Learned estimates of DFT results for real and hypothetical materials.

Compound & Space group & Theory & Result \\
\hline
CaCu$_{2}$GaAl & P4/nmm, #129 & ML-r2SCAN & reflectance at the dip minimum 62 % \\
Y$_{4}$AlSnO$_{8}$N & P2$_{1}$/c, #14 & ML-r2SCAN shifted to the HSE06 gap & ideal solar cell efficiency for a 0.5 μm thick absorber with direct absorption only 0 % \\